Estimates for ideal, clean interfaces

| Crystal | Functional | Remark | Work of separation [J m-2] |
|---|---|---|---|
| Cmce Bi2TeO6(110) on Fm-3m RbF(100) | ML-predicted r²SCAN+rVV10 | - | 0.51 |
| rutile RuO2(100) on perovskite KMgH3(110) | ML-predicted r²SCAN+rVV10 | this method failed a lab check: work of separation | 2.22 |